Values estimated by a neural network for possibly hypothetical materials (not first-principles results).

Crystal, Symmetry, Functional, me* [m_0]
lithium copper vanadium sulfide (LiCu2VS4), "Ama2, orthorhombic", ML-DFT (r2SCAN), 4